HgGa2TeSe3 in P1, P_Te by ML-r²SCAN+rVV10 with HSE06 band edges (remark: further charges may be stable) -> transition level above valence band (0/-1) 0.39 eV
(210) La2VAgN surface in P4/mmm by ML-r²SCAN -> surface energy 1.13 J/m2
TmZn4Ga8 in I4/mmm by ML-r²SCAN -> plasma frequency 6.24 eV
Sm3Ho3Pt2O14 in P2/c by ML-r²SCAN -> shear modulus 77 GPa
FrCrZnS3 in Cmcm by ML-HSE -> predicted band gap 2.25 eV
YIr2 in P6_3/mmc by ML-r²SCAN -> shear modulus 81 GPa
In0.75Al0.25As–AlP heterointerface, strained to InSb (001) by ML-HSE06 with spin–orbit coupling (remark: this method failed a lab check) -> electron barrier from the first layer into the second 0.13 eV
AgMg2AlTe4 in I-42m by ML-r²SCAN+rVV10 (remark: without LO-TO splitting) -> top optical phonon 315 cm-1
Ni2Pd2Cu in Pmm2 by ML-r²SCAN -> bulk modulus 183 GPa
amorphous Si45Sr35B12Al8 oxide by ML-r²SCAN with HSE06's shift (remark: a learned potential made the glass; this method failed a lab check) -> predicted Tauc gap 6.25 eV
V6CrAl in Pm-3 by ML-r²SCAN -> bulk modulus 163 GPa
Ti3RuO8 in Immm, O vacancy diffusion, path: the easiest by ML-r²SCAN on a learned potential's paths -> migration barrier 1.06 eV
Rb2Te (111) (Fm-3m)/Ca3BiN (100) (Pm-3m) by ML-r²SCAN+rVV10 with HSE06 band edges -> valence offset (film less substrate) -2.71 eV
a-W0.76Mg0.24O2.06N0.31 by ML-r²SCAN+rVV10 (remark: a learned potential made the glass) -> density 5.91 g/cm³
C3H5N9 in P-1 by ML-HSE -> electronic permittivity 2.77
(010) LaTa3O9 surface in C2/m by ML-r²SCAN+rVV10 -> ionization energy 6.61 eV
1L-MoSSe (Se side down) supported on RhTe2 by ML-r²SCAN+rVV10 with HSE06 band edges (remark: this method failed a lab check) -> electron barrier 1.19 eV
Zn0.125Cd0.5Mg0.375S0.4375Se0.5625–In0.5625Al0.4375As heterointerface, strained to InP (110) by ML-HSE06 with spin–orbit coupling (remark: this method failed a lab check) -> electron barrier from the first layer into the second 0.12 eV
AuTaO4 in Cc by ML-r²SCAN+rVV10 -> energy of formation -1.85 eV/atom
amorphous Co82Ti18 by ML-r²SCAN (remark: a learned potential made the glass; the modulus is about 15% above a fully relaxed glass's) -> Young's modulus 153 GPa
Mg8Sn3Ge in Pm-3m by ML-r²SCAN -> mean electron mass 0.274 m_e
SrSnO3/Ba0.5Sr0.5Sn0.25Ti0.75O3 on SrZr0.75Sn0.25O3(001) by an ML model of a dielectric-dependent hybrid with spin–orbit coupling (remark: this method failed a lab check) -> hole barrier from the first layer into the second -0.74 eV
1L-MoTe2 supported on ZrN (100) by ML-r²SCAN+rVV10 -> unrelaxed work of separation 1.23 J/m²
Ti3Cu4 on 6H-SiC(000-1) by ML-r²SCAN -> interface energy 1.04 J/m²